MgZrMn4 [F-43m] was studied in ML-r2SCAN, where its bare plasma frequency ωpl equals 1.96 eV.

the interface between a-BTbO3 and monolayer WS2 was studied in ML-r²SCAN with hybrid band edges (remark: a learned potential made the glass; this method failed a lab check; 4f levels left out), where its conduction band offset (CBO, the insulator minus the semiconductor) equals 2.92 eV.

Hf3CoPd2Se3 [P-62m] was studied in ML-r2SCAN, where its bare plasma frequency ωpl equals 2.40 eV.

Within ML-r²SCAN+rVV10, LiC2NH2Br (2L) (remark: this method failed a lab check) is found to have a work of separation of 0.268 J/m^2.

MgSc2O4 [P-4m2] was studied in ML-DD-RSH-CAM with spin-orbit coupling, where its predicted band-gap energy equals 6.99 eV.

Within an ML model of the study of a defect (r²SCAN, against HSE06's band edges, with one trapped carrier's self-interaction removed), a substitutional thallium impurity at the cadmium site in tetragonal CdZnS2 [P-4m2] (remark: further charges may be stable) is found to have a ΔHf of the defect at EF = E_VBM + Eg/2 in its most favorable growth limit of 0.35 eV.

Within ML-r²SCAN+rVV10, the Td-MoTe2–monolayer Bi2Te3 interface is found to have an unrelaxed W_sep of 0.25 J/m^2.

tetragonal Sr2Ir4AlGe3 [P-4m2] was studied in ML-r2SCAN, where its bare plasma frequency ωpl equals 3.86 eV.

Within ML-r2SCAN, SrPr2Lu2O7 [P21] (remark: without LO-TO splitting) is found to have a highest Γ-point phonon frequency of 644 1/cm.

Within ML-HSE06 + spin-orbit coupling, a GaSb/InxAl1−xSb (x = 0.0625) heterostructure, (001) orientation, at the in-plane lattice constant of In0.75Al0.25P (remark: this method failed a lab check) is found to have a band offset CBM(second layer) − CBM(first layer) of -0.18 eV.

Nitrogen at an interstitial site in monoclinic Bi14Mo5O36 [C2] was studied in an ML model of the study of a defect (r²SCAN, against HSE06's band edges) (remark: further charges may be stable), where its ΔHf of the defect at EF = E_VBM + Eg/2 in its most favorable growth limit equals 3.89 eV.

Within ML-r2SCAN, La2GaYO6 [C2/m] is found to have a static relative permittivity of 27.9.

FeHfTe2 [P3m1] was studied in ML-r2SCAN, where its shear modulus equals 15.6 GPa.

melt-quenched amorphous SiAlLaON (26.9 at.% Si, 9.1 at.% Al, 1.9 at.% La, 46 at.% O and 16.2 at.% N) was studied in ML-r2SCAN (remark: a learned potential made the glass), where its formation energy E_f equals -2.45 eV atom⁻¹.

Within ML-DD-RSH-CAM, Sn on Ti's site in HfTiO4 [P2/c] (remark: further charges may be stable) is found to have an E(0/-1) - E_VBM of 5.05 eV.

the 1T-TaSe2–monolayer GeS interface was studied in ML-r²SCAN+rVV10, where its unrelaxed W_sep equals 0.32 J/m^2.

tetragonal CsNa2P11 (001) [P43212] (from the bulk band edges) was studied in ML-r2SCAN, where its E_vac − E_VBM equals 4.16 eV.

tetragonal BaCuAsS4 [I-4] was studied in ML-HSE06, where its predicted band-gap energy equals 2.18 eV.

triclinic Ag10Ge3S11 [P-1] was studied in ML-r2SCAN, where its hole eff. mass equals 2.35 m_0.

tetragonal Ba3Ti2O7 [I4/mmm] was studied in ML-r²SCAN0, where its electronic contribution to the dielectric constant equals 4.52.

rhombohedral Cu2P2O7 [R3c] was studied in ML-HSE06, where its predicted band-gap energy equals 4.08 eV.

Within ML-r2SCAN, a-Fe–Zr–B (89 at.% Fe, 5 at.% Zr and 6 at.% B) (remark: a learned potential made the glass; the modulus is about 15% above a fully relaxed glass's) is found to have a modulus of elasticity of 142 GPa.

Within ML-r²SCAN, quasi-harmonic to first order, LiMg7B16 [P6/mmm] is found to have a mean linear thermal expansion coefficient at 300 K from r2SCAN of 9.3 ppm/°C.

Within ML-r2SCAN, orthorhombic Ag2UMo2O10 [Pnma] is found to have a me* of 24.4 m_0.